ML-r2SCAN meta-GGA gives the (10-13) facet of Fe8PtTi3 (P3m1) a vacuum work function of 4.09 eV.

ML-r2SCAN meta-GGA gives the (001) facet of HfSn2 (Pmmn) a vacuum work function of 4.27 eV.

ML-r2SCAN meta-GGA predicts that BiLa3O3S3 (P-1) has a bulk elastic modulus of 77 GPa.

ML-r2SCAN meta-GGA predicts that Ge4O2STe (R-3m) has a predicted band gap of 0.11 eV.

ML-r2SCAN+rVV10 with HSE06 band edges gives PdSe2 monolayer supported on Ru(0001) (remark: this method failed a lab check) an n-SBH of 1.07 eV.

ML-r2SCAN+rVV10 with HSE06 band edges gives F_{Se} in HfSe3 (P21/m) (remark: further charges may be stable) a (0/1+) donor level above the valence band of 0.92 eV.

ML-r2SCAN meta-GGA predicts that BaSr3Ga5Rh5 (Pm-3) has a modulus of rigidity (G) of 31.5 GPa.

ML-r2SCAN meta-GGA gives the (0001) surface of ScGa3O6 (R-3) an ionization potential of 6.76 eV.

ML-r2SCAN meta-GGA predicts that a dilute Zr solute in Mg (I4/mmm) has a solution energy relative to the elemental solute of 0.54 eV.

ML-HSE06 hybrid DFT predicts that Be on As's site in Be3AsS4 (I-42m) (remark: further charges may be stable) has an acceptor ionization energy (1−/0) of 0.30 eV.

ML-r2SCAN+rVV10 predicts that amorphous Zn43Sb30In27 oxide (remark: a learned potential made the glass) has a formation energy per atom of -1.66 eV per atom.

ML-HSE06 hybrid DFT predicts that MgGa2Te2Se2 (P1) has a high-frequency relative permittivity of 6.64.

ML-r2SCAN+rVV10 with HSE06 band edges predicts that Fm-3m Ag(100) on Immm Na2PtO2(011), fit 4 (remark: this method failed a lab check) has an n-SBH of 2.20 eV.

ML-r2SCAN+rVV10 predicts that Br3HgRb (P21/m) has a m_h of 2.14 m_0.

ML-r2SCAN+U+rVV10 predicts that MgMn4O12Sc2 (C2) has a m_h of 5.4 m_0.

ML-r2SCAN meta-GGA gives As12MnGa3 (Im-3m) a plasma frequency ω_p of 4.00 eV.

ML-r2SCAN meta-GGA gives NiSi2 on c-BN(001) an energy per unit interface area of 3.44 J m⁻².

ML-r2SCAN+rVV10 gives Ir2GaAl (Fm-3m) a bulk elastic modulus of 260 GPa.

ML-r2SCAN+rVV10 predicts that As2Te7Br8 (P-1) has an effective mass of electrons of 1.09 m_0.

ML-r2SCAN+rVV10 gives AgBaF9Ir2Te (P2) a formation energy per atom of -2.10 eV per atom.

ML-r2SCAN meta-GGA gives a dilute Ge impurity in fcc Au a solution energy relative to the elemental solute of 0.65 eV.

ML-HSE06 hybrid DFT predicts that the (110) facet of B2O4Pd (I-42d) (from the bulk band edges) has an ionization potential of 8.10 eV.

ML-r2SCAN+rVV10 predicts that orthorhombic Y3Ge4(001)/tetragonal Ca4P2O(001) (remark: this method failed a lab check) has an ideal work of separation of 1.09 J m⁻².

ML-r2SCAN meta-GGA gives Ag3Sb on Ga2AsSb(001) an energy per unit interface area of 0.51 J m⁻².